Surrogate-model predictions

{"compound": "Im-3m Nb(110) on Pm-3m HoHg(110)", "method": "ML-predicted r2SCAN+rVV10", "interface separation energy [J/m2]": 2.96}
{"compound": "Ni3B(010) (Pnma)/NbRu(110) (P4/mmm) junction", "method": "ML-predicted r2SCAN+rVV10", "interface separation energy [J/m2]": 5.24}
{"compound": "P4/mbm V3B2(100) on Pnnm RuAs2(001)", "method": "ML-predicted r2SCAN+rVV10", "remark": "this method failed a lab check: work of separation", "interface separation energy [J/m2]": 4.41}
{"compound": "YbHg(111) (Pm-3m)/In(001) (I4/mmm) junction", "method": "ML-predicted r2SCAN+rVV10", "interface separation energy [J/m2]": 1.68}
{"compound": "NiAl(110) in contact with ZnGa2O4(001)", "method": "ML-predicted r2SCAN+rVV10", "remark": "this method failed a lab check: a work of adhesion's change between two substrates", "work of interfacial separation per unit area [J/m2]": 1.23}
{"compound": "SrMg2Bi2(10-11) (P-3m1)/AlNbO4(20-1) (C2/m) junction", "method": "ML-predicted r2SCAN+rVV10", "interface separation energy [J/m2]": 0.59}
{"compound": "Sn(110) (I41/amd)/Fe3Al2Si4(001) (Cmcm) junction", "method": "ML-predicted r2SCAN+rVV10", "interface separation energy [J/m2]": 2.24}
{"compound": "Pm-3m YMg(100) on Cmce CoGe2(201)", "method": "ML-predicted r2SCAN+rVV10", "interface separation energy [J/m2]": 3.07}
{"compound": "Cmcm ScGe(111) on P63/mmc V2AlC(0001)", "method": "ML-predicted r2SCAN+rVV10", "interface separation energy [J/m2]": 3.7}
{"compound": "MoSi2(101) (I4/mmm)/Te2SO7(010) (Pmn21) junction", "method": "ML-predicted r2SCAN+rVV10", "remark": "this method failed a lab check: work of separation", "interface separation energy [J/m2]": 0.85}
{"compound": "TiIr3(111) (Pm-3m)/SrAg5(11-21) (P6/mmm) junction", "method": "ML-predicted r2SCAN+rVV10", "interface separation energy [J/m2]": 2.73}
{"compound": "Fm-3m Au(110) on P4/mmm NbRu(111)", "method": "ML-predicted r2SCAN+rVV10", "interface separation energy [J/m2]": 3.96}
{"compound": "P4/mmm MnPt(101) on R-3c GaF3(0001)", "method": "ML-predicted r2SCAN+rVV10", "remark": "this method failed a lab check: work of separation", "interface separation energy [J/m2]": 1.21}
{"compound": "Pmmn Cu3Ge(001) on Pnnm CrB4(101)", "method": "ML-predicted r2SCAN+rVV10", "interface separation energy [J/m2]": 2.49}
{"compound": "SrO(100) (Fm-3m)/ScAuSn(110) (F-43m) junction", "method": "ML-predicted r2SCAN+rVV10", "interface separation energy [J/m2]": 1.05}
{"compound": "CrB4(100) (Pnnm)/PbF2(111) (Fm-3m) junction", "method": "ML-predicted r2SCAN+rVV10", "remark": "this method failed a lab check: work of separation", "interface separation energy [J/m2]": 1.7}
{"compound": "Pnma Pt3Ge2(001) on Pm-3m ZrIr3(100)", "method": "ML-predicted r2SCAN+rVV10", "interface separation energy [J/m2]": 3.86}
{"compound": "Pd(100) (Fm-3m)/ZrGe2(021) (Cmcm) junction", "method": "ML-predicted r2SCAN+rVV10", "interface separation energy [J/m2]": 3.6}
{"compound": "MgCu2(100) (Fd-3m)/Mo5Si3(100) (I4/mcm) junction", "method": "ML-predicted r2SCAN+rVV10", "interface separation energy [J/m2]": 3.41}
{"compound": "ZrSi2(010) (Cmcm)/LaMg(110) (Pm-3m) junction", "method": "ML-predicted r2SCAN+rVV10", "interface separation energy [J/m2]": 2.85}
{"compound": "ScPt3(100) (Pm-3m)/CoSi(100) (P213) junction", "method": "ML-predicted r2SCAN+rVV10", "interface separation energy [J/m2]": 3.78}
{"compound": "Mo(110) (Im-3m)/TiSi(001) (Pnma) junction", "method": "ML-predicted r2SCAN+rVV10", "interface separation energy [J/m2]": 3.95}
{"compound": "Bi(0001) in contact with TaSi2(0001)", "method": "ML-predicted r2SCAN+rVV10", "remark": "this method has passed no lab check, and failed one on pairs that react", "work of interfacial separation per unit area [J/m2]": 1.23}
{"compound": "Fm-3m Au(100) on P63/mcm Ti5Si3(10-10)", "method": "ML-predicted r2SCAN+rVV10", "interface separation energy [J/m2]": 3.85}
{"compound": "Na3OCl(100) (Pm-3m)/CoF2(100) (P42/mnm) junction", "method": "ML-predicted r2SCAN+rVV10", "interface separation energy [J/m2]": 1.43}
{"compound": "ThN(100) (Fm-3m)/Ta3AlC2(0001) (P63/mmc) junction", "method": "ML-predicted r2SCAN+rVV10", "interface separation energy [J/m2]": 2.5}
{"compound": "Fm-3m VH2(111) on P63/mmc Ti(0001)", "method": "ML-predicted r2SCAN+rVV10", "interface separation energy [J/m2]": 4.24}
{"compound": "Co2FeAl(110) (Fm-3m)/CuAlSe2(110) (I-42d) junction", "method": "ML-predicted r2SCAN+rVV10", "remark": "this method failed a lab check: work of separation", "interface separation energy [J/m2]": 1.69}
{"compound": "Ru(10-10) (P63/mmc)/W2B(211) (I4/mcm) junction", "method": "ML-predicted r2SCAN+rVV10", "interface separation energy [J/m2]": 5.93}
{"compound": "Ca(001) in contact with Li2SiO3(100)", "method": "ML-predicted r2SCAN+rVV10", "remark": "this method failed a lab check: a work of adhesion's change between two substrates", "work of interfacial separation per unit area [J/m2]": 0.56}
{"compound": "AuSn4(010) (Ccce)/TiAl(110) (P4/mmm) junction", "method": "ML-predicted r2SCAN+rVV10", "interface separation energy [J/m2]": 2.35}
{"compound": "Ca4P2O(110) (I4/mmm)/RbHoS2(10-14) (R-3m) junction", "method": "ML-predicted r2SCAN+rVV10", "interface separation energy [J/m2]": 0.68}